# Output of a DFT surrogate

Crystal & Space group & Theory & Energy of formation [eV per atom] \\
\hline
trigonal La2Mn2NiAs4Rh & P3m1, #156 & ML-DFT (r2SCAN) & -0.99 \\
monoclinic SiMgAl2Te6 & P2_1, #4 & ML-hybrid DFT (HSE06) & -0.52 \\
MgZn2P2 & P3m1 & ML-r2SCAN+rVV10 & -0.47 \\
tetragonal SnMnS2 & I-42d, #122 & ML-hybrid DFT (HSE06) & -0.68 \\
tetragonal Ta31Sb5Se4 & P4, #75 & ML-r2SCAN+rVV10 & -0.20 \\
triclinic NH4Li(NH3)4PtNH2S3·NH3 & P-1, #2 & ML-r2SCAN+rVV10 & -0.45 \\
orthorhombic RaSrMgSb2 & Cmc2_1, #36 & ML-r2SCAN+rVV10 & -1.12 \\
tetragonal SrRuH8 & I-4m2, #119 & ML-DFT (r2SCAN) & -0.33 \\
tetragonal Hf4VZn3 & P4/mmm, #123 & ML-DFT (r2SCAN) & -0.20 \\
Ho7Ni7Sn3Sb14As2 & Pm & ML-DFT (r2SCAN) & -0.65 \\
tetragonal Ni3Zn4 & I4/mmm, #139 & ML-DFT (r2SCAN) & -0.18 \\
monoclinic Ba3Be2O5 & P2_1/c, #14 & ML-DFT (r2SCAN) & -2.89 \\
monoclinic C11H14N2O6S & P2_1, #4 & ML-r2SCAN+rVV10 & -0.38 \\
tetragonal CaPt4B4 & P4_2/n, #86 & ML-DFT (r2SCAN) & -0.50 \\
tetragonal ScPd5As & P4/mmm, #123 & ML-DFT (r2SCAN) & -0.72 \\
orthorhombic Co3Pt3B8 & Pmm2, #25 & ML-DFT (r2SCAN) & -0.09 \\
tetragonal TiMgTlOF5 & I4_122, #98 & ML-r2SCAN+rVV10 & -3.31 \\
tetragonal K2ErNb2O7 & I4/mmm, #139 & ML-DFT (r2SCAN) & -2.94 \\
RbNpI2Br6 & P-1 & ML-r2SCAN+rVV10 & -1.17 \\
orthorhombic La2AlGe2 & Immm, #71 & ML-DFT (r2SCAN) & -0.78 \\
monoclinic WZr3N6 & Cm, #8 & ML-DFT (r2SCAN) & -1.39 \\
cubic Ba4Sr8Al7Ga & Pm-3m, #221 & ML-DFT (r2SCAN) & -0.18 \\
monoclinic SrGdMg4TaMo6O27 & Pm, #6 & ML-DFT (r2SCAN) & -2.65 \\
orthorhombic Ti2BrF6 & Immm, #71 & ML-r2SCAN+U & -3.30 \\
cubic CsBeBO3 & P2_13, #198 & ML-DFT (r2SCAN) & -2.57 \\
Ca9Al3In2Ga5 & P4/m & ML-DFT (r2SCAN) & -0.46 \\
tetragonal Sr2MgAu2 & P4/mbm, #127 & ML-DFT (r2SCAN) & -0.64 \\
tetragonal Tl2GeSiTe4 & I-42m, #121 & ML-r2SCAN+rVV10 & -0.17 \\
monoclinic MgInGaTeS3 & P2/m, #10 & ML-r2SCAN+rVV10 & -0.93 \\
tetragonal RuNbO4 & I4_1md, #109 & ML-hybrid DFT (HSE06) & -2.01 \\
tetragonal LaTiAl2 & P4/mmm, #123 & ML-DFT (r2SCAN) & -0.32 \\
monoclinic AgZnInTe3 & Cm, #8 & ML-r2SCANh & -0.47 \\